(40-3)-oriented AsAg3Si2 surface in C2/m, No. 12 by ML-RPBE -> DFT (RPBE) adsorption energy for H* -0.11 eV
(111)-oriented PdAl2 surface in Fm-3m, No. 225 by ML-RPBE -> DFT (RPBE) adsorption energy for H* -0.12 eV
P2Ti5N3 in R-3m, (01-12) surface by ML-r2SCAN -> r²SCAN ΔE_ads(H) -0.34 eV
(001)-oriented ScCuIn2 surface in Cmcm, No. 63 by ML-RPBE -> DFT (RPBE) adsorption energy for O* -1.44 eV
Cr2Ru3Sn in P-3m1, (0001) surface by ML-RPBE -> DFT (RPBE) adsorption energy for N* -0.77 eV
(001)-oriented ordered Mg0.25Zn0.75Zr surface in P4/mmm, No. 123 by ML-RPBE -> CO adsorption energy using the revised PBE functional of Hammer, Hansen and Nørskov -2.91 eV
(110)-oriented Zr2SiN3 surface in I4/mmm, No. 139 by ML-RPBE -> DFT (RPBE) adsorption energy for H* -0.35 eV
(121)-oriented IrOs4 surface in I4/m, No. 87 by ML-RPBE -> OH adsorption energy using the revised PBE functional of Hammer, Hansen and Nørskov 0.20 eV
(001)-oriented SrPd2In2 surface in I4/mmm, No. 139 by ML-r2SCAN -> r²SCAN ΔE_ads(H) -0.20 eV
(010)-oriented CaIn4ZnHg surface in Cmmm, No. 65 by ML-BEEF-vdW, on RPBE's structures -> CO adsorption energy (BEEF-vdW) -0.22 eV
(100)-oriented Al2Fe12Cu9Ge11 surface in Cm, No. 8 by ML-RPBE -> DFT (RPBE) adsorption energy for N* 0.12 eV
La5Sb4 in P63/mcm, (10-11) surface by ML-RPBE -> DFT (RPBE) adsorption energy for H* -0.81 eV
(001)-oriented Pd2SiP surface in Pbca, No. 61 by an ML model of the study of adsorption in HSE06+D4 (starting from r2SCAN's structures) -> HSE06-D4 adsorption energy of OH -0.75 eV
Cu5AlTe4 in P-42m, (110) surface by ML-r2SCAN -> r²SCAN ΔE_ads(S) -0.40 eV
(20-1)-oriented CrNiC surface in C2/m, No. 12 by an ML model of the study of adsorption in HSE06 (starting from r2SCAN's structures) -> CO adsorption energy (HSE06) -1.61 eV
(010)-oriented La3Sn4 surface in Cmcm, No. 63 by ML-RPBE -> DFT (RPBE) adsorption energy for O* -1.54 eV
(106)-oriented Mn2AsTe surface in I-42d, No. 122 by ML-RPBE -> DFT (RPBE) adsorption energy for H* 0.16 eV
(100)-oriented γ-Ni2Zn11 surface by ML-r2SCAN -> r²SCAN ΔE_ads(Cl) -1.48 eV
(111)-oriented Sc4Ir5Ga surface in P4/mmm, No. 123 by ML-RPBE -> DFT (RPBE) adsorption energy for O* -1.27 eV
(110)-oriented Sc4GeAs3 surface in Pm-3m, No. 221 by ML-RPBE -> DFT (RPBE) adsorption energy for Cl* -1.50 eV
(010)-oriented Sr2Ag3 surface in Cmcm, No. 63 by ML-r2SCAN -> r²SCAN ΔE_ads(H) -0.33 eV
(001)-oriented TbMn2 surface in Cmcm, No. 63 by ML-RPBE -> DFT (RPBE) adsorption energy for O* -2.54 eV
(011)-oriented CoIn2 surface in Fddd, No. 70 by ML-RPBE -> DFT (RPBE) adsorption energy for H* -0.13 eV
(010)-oriented ScHf15N8 surface in Imm2, No. 44 by an ML model of the study of adsorption in HSE06 (starting from r2SCAN's structures) -> hydrogen adsorption energy calculated with the HSE06 hybrid functional -1.27 eV
(112)-oriented Hf3Sc2ZnRh2Au4 surface in P4/mmm, No. 123 by ML-r2SCAN -> energy of adsorption of NH3 (r²SCAN meta-GGA) -1.27 eV
(20-1)-oriented FePd5 surface in C2/m, No. 12 by ML-r2SCAN -> r²SCAN ΔE_ads(Cl) -1.25 eV
(100)-oriented Ac(OH)2Br surface in P2_1/m, No. 11 by an ML model of the study of adsorption in HSE06 (starting from r2SCAN's structures) -> hydrogen adsorption energy calculated with the HSE06 hybrid functional 1.69 eV
(201)-oriented LiRh3O6 surface in Pnma, No. 62 by ML-RPBE -> DFT (RPBE) adsorption energy for H* -1.22 eV
Fr2AgPS4 in P-1, (201) surface by an ML model of the study of adsorption in HSE06+D4 (starting from r2SCAN+rVV10's structures) -> HSE06-D4 Ead of H 1.14 eV
(02-21)-oriented Bi4Te3 surface in R-3m, No. 166 by an ML model of the study of adsorption in HSE06 (starting from r2SCAN's structures) -> hydrogen adsorption energy calculated with the HSE06 hybrid functional 0.39 eV
(10-10)-oriented Ce2MoRu3 surface in P6_3/mmc, No. 194 by an ML model of the study of adsorption in HSE06 (starting from r2SCAN's structures) -> hydrogen adsorption energy calculated with the HSE06 hybrid functional -0.92 eV
(313)-oriented C5H6MnN8 surface in Fdd2, No. 43 by ML-r2SCAN -> r²SCAN ΔE_ads(F) -0.20 eV